# Machine-learning estimates for possibly hypothetical materials (not calculations)

compound  symmetry  case  functional  remark  result
tetragonal Zr4ThN5  I-4, #82  (102) surface plane  ML-r2SCAN  -  tensile surface stress averaged over directions 3.0 N/m
cubic V18Al3Mg4Sb2P3  Pm-3, #200  -  ML-r2SCAN  -  Young's modulus 205 GPa
P6_3/mmc WS2 (0001) with a P6_3/mmc Ru (10-11) overlayer  -  -  ML-r²SCAN+rVV10 with HSE06 band edges  this method failed a lab check  hole barrier 0.8 eV
triclinic CuHgTe10W6Se4  P-1, #2  -  ML-r2SCAN  -  density 8.5 g/cm³
monoclinic C4H4O4N2  P2_1/c, #14  -  ML-r²SCAN+rVV10 shifted to the HSE06 gap  -  refractive index at long wavelengths 1.9
hexagonal Mg3NiTi2  P6_3/mmc, #194  -  ML-r2SCAN  -  highest plasma frequency 3.1 eV
tetragonal MoTiTa2  P4/mmm, #123  -  ML-r2SCAN  -  reflectance (450 nm) 50 %
tetragonal SnZr3Sr2Si4  P-4m2, #115  -  ML-r2SCAN  -  density 4.9 g/cm³
Sr4As3Zn  Pmm2  -  ML-r2SCAN  -  lowest plasma frequency 0.4 eV
trigonal Sn2CaAs2  P-3m1, #164  -  ML-r²SCAN shifted to the HSE06 gap  -  refractive index at 589 nm 4.6
orthorhombic TiMnBaS4  Imma, #74  -  ML-r2SCAN  -  cohesive energy 4.7 eV/atom
Nb2Ni2P  P4/n  -  ML-r2SCAN  -  mean interband ε2 from 800 to 2500 nm 43
CdCl6  P-1  -  ML-r²SCAN+rVV10  -  predicted least direct gap with spin-orbit coupling 2.7 eV
cubic Dy2HfSi2Sn2Pd  F-43m, #216  -  ML-r2SCAN  -  hydrostatic bulk modulus 93 GPa
orthorhombic TiSr6Ge2O12  Imma, #74  -  ML-r²SCAN0  -  predicted least direct gap 5.3 eV
orthorhombic KInTe2O6  Pnma, #62  -  ML-r2SCAN  -  Debye temperature of the mean phonon frequency 591 K
monoclinic InCa4Si  C2/c, #15  -  ML-r2SCAN  -  width of hyperbolic range 0.09 eV
C2/m TaSb2 (20-1) on a P6_3/mmc Cr2AlC (10-10) substrate  -  -  ML-r²SCAN+rVV10  -  contact potential 0.5 eV
R-3m RbHoO2 (10-14) on a Fm-3m Rh (110) substrate  -  -  ML-r²SCAN+rVV10  -  shortest distance across 2.1 Å
monoclinic Mo2MnMgN4  P2/c, #13  -  ML-r2SCAN  -  net magnetic moment 0.00 μB/atom
amorphous Al59Hf26Ni15 oxide  -  -  ML-r²SCAN+rVV10  a learned potential made the glass  mean coordination of the cations 5.1
I4/mmm Ba2ZnN2(001) on F-43m ZnS(110)  -  -  ML-r²SCAN+rVV10 with HSE06 band edges  -  conduction offset (film less substrate) 0.7 eV
cubic Pt11Al8MgY3  I2_13, #199  -  ML-r2SCAN  -  elastic constant (C12) 113 GPa
orthorhombic YGdTe3  Pnma, #62  -  ML-r²SCAN shifted to the HSE06 gap  -  onset of direct absorption at 10 per μm 2.0 eV